# Machine-learning estimates (not first-principles results)

crystal  symmetry  case  functional  remark  result
AgNbMoO₆ (silver niobium molybdenum oxide)  No. 163  -  ML-r2SCAN  without LO-TO splitting  highest-frequency Γ mode without LO–TO splitting 780 cm-1
K2Ir6S13  C2/m  (31-1) surface, from the bulk band edges  ML-HSE06  -  ionization potential (IP) 5.4 eV
BaBiInO₆W  No. 11  N_O center  an ML model of the study of a defect (r2SCAN, against HSE06's band edges)  further charges may be stable  formation energy of the defect with the Fermi level at mid-gap, under growth conditions that favour it 2.0 eV
Cu2(PO4)Cl  P21/m  -  ML-r2SCAN  -  ΔE_f -1.5 eV atom⁻¹